Co2 Ir3 Si4 Y2 (Fmmm, no. 69)
functional: ML-DFT (r2SCAN)
ε″ (interband, 2 eV): 14.8

Cd1 Sn1 Yb1 (P-62c, no. 190)
functional: ML-DFT (r2SCAN)
ε″ (interband, 2 eV): 32.4

Au5 Ca2 Pt5 (Pmmm, no. 47)
functional: ML-DFT (r2SCAN)
ε″ (interband, 2 eV): 20.7

Sr4Ag (Cmce)
functional: ML-r2SCAN+rVV10
ε″ (interband, 2 eV): 5.03